Estimates, from a fitted model

For each compound: ML-estimated cell parameter c [Å]; ML-estimated melting point [kelvins]
Y2P3S12 (R-3c, No. 167) is 15.46 1063
Rb2RuF6 (P-3m1, No. 164) is 5.35 863
CsLaTe2 (R-3m, No. 166) is 28.36 1490
MnFe5Sb (P4/mmm, No. 123) is 5.51 1384
MgRh2 (P63/mmc, No. 194) is 8.04 1660
K3FeGe2O7 (P63/mcm, No. 193) is 8.84 1292
Nd3HgInS7 (P63, No. 173) is 6.94 1437
Fe0.6P1.4O3 (R-3c, No. 167) is 10.89 978
TmAgCdAs2 (P-3m1) is 6.86 1350
Pt5As4Pd4 (I4/m, No. 87) is 4.547 1198
Co2SiO3F2 (P4/nmm, No. 129) is 7.84 1438
Ca3RhN3 (P63/m, No. 176) is 6.38 1548
BaAu0.99Zr0.01P (P63/mmc) is 9.94 1491
EuC2F2O2 (R3c, No. 161) is 10.79 770
Ca3NaRuO6 (R-3c, No. 167) is 11.22 1869
Ba2MgI2O2 (I4/mmm, No. 139) is 16.63 1273
Mo0.75Nb0.25Se2 (P63/mmc, No. 194) is 17.88 1495
CaC2Se2(OF)6 (R-3, No. 148) is 16.69 428
Ce2Fe2I (P63/mmc) is 12.03 1276
Li4PO5 (I4/m, No. 87) is 5.80 1438
GdMn3.9Cr2.1Sn6 (P6/mmm, No. 191) is 8.18 1256
Nd2TlO4 (I4/mmm) is 13.03 1840
EuCuZn (P63/mmc, No. 194) is 6.36 885
LuNi2Co2B (P6/mmm, No. 191) is 6.01 1570
SbCa2Bi2Se2O4 (I4/mmm, No. 139) is 20.33 1307
CoGa3Dy (I4mm, No. 107) is 8.18 1300
Sr4NbIr3O12 (R-3m, No. 166) is 17.20 1833
Rb3TlPd2F8 (P-3m1, No. 164) is 7.68 896
InO3Tm (R-3c, No. 167) is 15.97 2388
Bi6Se7 (P-3m1, No. 164) is 26.36 928
TmNi2B2Au (I4/mmm) is 8.25 1630
NaSr3OsO6 (R-3c, No. 167) is 11.56 1859